Neural-network predictions for possibly hypothetical materials.

crystal  method  remark  band offset VBM(first layer) − VBM(second layer) [eV]
In$_{0.125}$Ga$_{0.875}$As$_{0.6875}$Sb$_{0.3125}$/In$_{0.3125}$Al$_{0.6875}$As$_{0.8125}$P$_{0.1875}$ heterojunction on GaAs(001)  ML-HSE06 with spin–orbit coupling  this method failed a lab check  0.88
Al0.125Ga0.875As0.125Sb0.875/InAs0.4375P0.5625 on InAs(001)  ML-HSE06 with spin–orbit coupling  this method failed a lab check  0.63
MgTe$_{0.6875}$S$_{0.3125}$/Al$_{0.3125}$In$_{0.6875}$As heterojunction on GaSb(110)  ML-HSE06 with spin–orbit coupling  this method failed a lab check  -0.85
In$_{0.3125}$Al$_{0.6875}$As$_{0.8125}$Sb$_{0.1875}$/In$_{0.8125}$Al$_{0.1875}$As$_{0.3125}$P$_{0.6875}$ heterojunction on GaAs(001)  ML-HSE06 with spin–orbit coupling  this method failed a lab check  0.36
Ga$_{0.875}$Al$_{0.125}$Sb/AlSb heterojunction on AlSb(001)  ML-HSE06 with spin–orbit coupling  this method failed a lab check  0.45
Al$_{0.6875}$Ga$_{0.3125}$As$_{0.5625}$P$_{0.4375}$/GaP heterojunction on GaAs(110)  ML-HSE06 with spin–orbit coupling  this method failed a lab check  -0.21
Hg$_{0.6875}$Zn$_{0.1875}$Cd$_{0.125}$Te/Mg$_{0.0625}$Cd$_{0.9375}$Te heterojunction on CdTe(110)  ML-HSE06 with spin–orbit coupling  this method failed a lab check  0.39
GaSb$_{0.3125}$P$_{0.6875}$/GaAs heterojunction on GaAs(001)  ML-HSE06 with spin–orbit coupling  this method failed a lab check  0.18
In0.1875Al0.125Ga0.6875As/Al0.875Ga0.125As on GaSb(001)  ML-HSE06 with spin–orbit coupling  this method failed a lab check  0.34
In$_{0.125}$Al$_{0.5625}$Ga$_{0.3125}$As/AlAs heterojunction on InP(110)  ML-HSE06 with spin–orbit coupling  this method failed a lab check  0.22
InSb$_{0.5}$As$_{0.5}$/Al$_{0.8125}$In$_{0.1875}$Sb heterojunction on InSb(110)  ML-HSE06 with spin–orbit coupling  this method failed a lab check  0.06
Cd$_{0.4375}$Mg$_{0.5625}$S$_{0.4375}$Se$_{0.5625}$/Ga$_{0.625}$In$_{0.375}$As heterojunction on InP(001)  ML-HSE06 with spin–orbit coupling  this method failed a lab check  -1.56
In$_{0.1875}$Al$_{0.0625}$Ga$_{0.75}$As/In$_{0.3125}$Al$_{0.6875}$As$_{0.5}$P$_{0.5}$ heterojunction on GaAs(001)  ML-HSE06 with spin–orbit coupling  this method failed a lab check  0.60
Si0.59375Ge0.28125Sn0.125/Si0.875Ge0.125 on Si0.3125Ge0.6875(001)  ML-HSE06 with spin–orbit coupling  this method failed a lab check  0.30
Al$_{0.625}$In$_{0.375}$P/Al$_{0.75}$In$_{0.25}$As heterojunction on Al$_{0.75}$Ga$_{0.25}$As(110)  ML-HSE06 with spin–orbit coupling  this method failed a lab check  -0.52
AlP$_{0.1875}$As$_{0.8125}$/Ga$_{0.4375}$Al$_{0.5625}$As heterojunction on Al$_{0.8125}$Ga$_{0.1875}$Sb(001)  ML-HSE06 with spin–orbit coupling  this method failed a lab check  -0.24